Machine-learning estimates, not calculations

Calculations on a F interstitial next to a Mn interstitial in zinc-blende BN with ML-predicted HSE06 yield a charge-conserving binding energy for F_i(-1) + Mn_i(+1) → F_i–Mn_i(0) of 1.71 eV.
Calculations on F on O's site next to Fe on Hf's site in monoclinic HfO2 (space group P21/c) with ML-HSE06 yield a binding energy, neutral complex from neutral partners of 4.89 eV.
Calculations on Mn replacing a Hf atom paired with a C atom at an interstitial site in HfZrO4 (space group Pc) (an ordered alloy) with ML-predicted HSE06 yield a binding energy with pair and constituents neutral of 3.45 eV.
Calculations on the Ca_Si-O_i pair in zircon (ZrSiO4) with ML-HSE06 yield a E_B (neutral) of 1.52 eV.
Calculations on an extra, interstitial oxygen atom beside a fluorine interstitial in α-quartz SiO2 (space group P3221) with estimated HSE06 (remark: shallow levels aren't counted) yield a +1/0 level relative to the VBM of 0.61 eV.
Calculations on B on Zn's site next to O on Se's site in zinc-blende ZnSe with ML-estimated HSE06 yield an energy lowering upon pairing, B_Zn(+1) + O_Se(0) → B_Zn–O_Se(+1) of 0.16 eV.
Calculations on the nearest-neighbour pair of Ga occupying one Al site and Re occupying one Al site in α-Al2O3 with ML-estimated HSE06 yield a binding energy of the pair in charge state -2 of 0.51 eV.
With ML-predicted HSE06, we obtain for Te on the O site next to Y replacing a Zr atom in monoclinic ZrO2 (remark: shallow levels aren't counted) a transition level above valence band (-1/-2) of 5.18 eV.
With estimated HSE06, we obtain for a single As atom replacing C immediately neighbouring substitutional Cl on the C site in 3C-SiC a binding energy, neutral complex from neutral partners of -0.19 eV.
With estimated HSE06, we obtain for the Zn_Ti-Cu_i pair in anatase (TiO2) a binding energy in the neutral charge state of 4.34 eV.
Calculations on the Sb interstitial [-1] in litharge-type SnO with surrogate HSE06 yield a migration enthalpy of 0.74 eV.
Calculations on a Fe_i interstitial beside C at an O site in rutile SnO2 with ML-HSE06 yield a binding energy (positive if they attract) (C_O(+2) + Fe_i(+2) → C_O–Fe_i(+4)) of -0.28 eV.
With estimated HSE06, we obtain for N occupying one C site in the first coordination shell of the Na interstitial in diamond (remark: shallow levels aren't counted) a thermodynamic +2/+1 level above the valence band of 1.48 eV.
Calculations on the Mo_In-Na_In pair in zinc-blende InP with ML-predicted HSE06 yield a binding energy for E_F pinned at mid-gap of 1.07 eV.
Calculations on the C_N substitutional defect and Y occupying one Ga site side by side in wurtzite GaN with surrogate HSE06 yield a neutral binding energy of 0.18 eV.
With ML-HSE06, we obtain for the Li_In substitutional defect in the first coordination shell of Cd substituting for In in c-In2O3 a binding energy (positive if they attract) (Fermi level at mid-gap) of 0.31 eV.